crystal  symmetry  functional  electron effective mass [m0]
HPrSe  P-6m2  ML-r2SCAN  0.3
Eu2I5Tl  P2_1/c  ML-r2SCAN+rVV10  1.0
Cs2MgTe2  Ibam  ML-r2SCAN+rVV10  0.28
Ba8CoO32Si8Ti3  P4  ML-r2SCAN+U  39